Estimates for ideal, clean interfaces

FeCo (110) (Pm-3m) deposited on GaF3 (10-14) (R-3c) | surrogate r2SCAN+rVV10 (remark: this method failed a lab check: work of separation) | ideal work of separation (W_sep) 1.4 J/m2
R3c BiFeO3(11-20) on Fm-3m NaI(110) | surrogate r2SCAN+rVV10 | ideal work of separation (W_sep) 0.6 J/m2
YB12 (110) (Fm-3m) deposited on Cu2HgGeS4 (110) (I-42m) | surrogate r2SCAN+rVV10 (remark: this method failed a lab check: work of separation) | ideal work of separation (W_sep) 1.9 J/m2
VTc (110) (Pm-3m) deposited on Zr3Ge (100) (P4_2/n) | surrogate r2SCAN+rVV10 | ideal work of separation (W_sep) 3.9 J/m2
Cu (111) (Fm-3m) deposited on AgScO2 (0001) (R-3m) | surrogate r2SCAN+rVV10 (remark: this method failed a lab check: work of separation) | ideal work of separation (W_sep) 1.9 J/m2
WC (11-20) (P-6m2) deposited on NbP (103) (I4_1md) | surrogate r2SCAN+rVV10 | ideal work of separation (W_sep) 3.1 J/m2
Ba2ZrS4 (001) (I4/mmm) deposited on InN (0001)B (P6_3mc) | surrogate r2SCAN+rVV10 | ideal work of separation (W_sep) 1.3 J/m2
Fe (100) (Im-3m) deposited on SrS2 (112) (I4/mcm) | surrogate r2SCAN+rVV10 (remark: this method failed a lab check: work of separation) | ideal work of separation (W_sep) 2.2 J/m2
Pb3O4 (100) (Pbam) deposited on Rb2PtCl6 (100) (Fm-3m) | surrogate r2SCAN+rVV10 | ideal work of separation (W_sep) 0.2 J/m2
Pb (111) (Fm-3m) deposited on CsPbF3 (100) (Pm-3m) | surrogate r2SCAN+rVV10 (remark: this method failed a lab check: work of separation) | ideal work of separation (W_sep) 0.4 J/m2
CdTe (100) (F-43m) deposited on CaSnO3 (0001) (R-3) | surrogate r2SCAN+rVV10 | ideal work of separation (W_sep) 0.6 J/m2
Ba2Nb5O9 (001) (P4/mmm) deposited on Ni (110) (Fm-3m) | surrogate r2SCAN+rVV10 | ideal work of separation (W_sep) 2 J/m2